Surrogate-model predictions

Q: What does estimated r2SCAN+rVV10 give for P-3m1 Ag2F(10-10) on Cmcm YGe(001)?
A: The work of separation is 2.71 J/m².

Q: What does estimated r2SCAN+rVV10 give for cubic BaMoO3 (100) with a face-centered cubic Pd (110) overlayer?
A: The work of separation is 2.23 J/m².

Q: What does estimated r2SCAN+rVV10 give for cubic HfRu (110) with an α-V3S (101) overlayer?
A: The work of separation is 3.59 J/m².

Q: What does estimated r2SCAN+rVV10 give for Fm-3m Li3Sb(110) on Fm-3m CeO2(110)?
A: The work of separation is 1.58 J/m².

Task: estimate the estimated r2SCAN+rVV10 result for orthorhombic BaPd (010) with a full-Heusler Co2FeAl (100) overlayer.
Answer: work of separation 1.88 J/m²

Task: estimate the estimated r2SCAN+rVV10 result for Im-3m W(110) on R-3m RbSmS2(0001) (remark: this method failed a lab check: work of separation).
Answer: work of separation 0.33 J/m²

Q: What does estimated r2SCAN+rVV10 give for cubic AuZn (100) with a body-centered cubic Nb (111) overlayer?
A: The work of separation is 3.87 J/m².

Task: estimate the estimated r2SCAN+rVV10 result for the W (110)–GaN (11−20) interface (remark: this method failed its lab check).
Answer: work of separation 3.13 J/m²

Task: estimate the estimated r2SCAN+rVV10 result for tetragonal PtS (101) with a cubic Ca3SnO (100) overlayer.
Answer: work of separation 1.65 J/m²

Task: estimate the estimated r2SCAN+rVV10 result for tetragonal NiSi3P4 (102) with a cubic Fe (110) overlayer (remark: this method failed a lab check: work of separation).
Answer: work of separation 3.54 J/m²

Task: estimate the estimated r2SCAN+rVV10 result for B2 PrCd (100) with a cubic ScAl3 (100) overlayer.
Answer: work of separation 2.07 J/m²

Task: estimate the estimated r2SCAN+rVV10 result for tetragonal BiOI (001) with a cubic LaSb (100) overlayer (remark: this method failed a lab check: work of separation).
Answer: work of separation 0.29 J/m²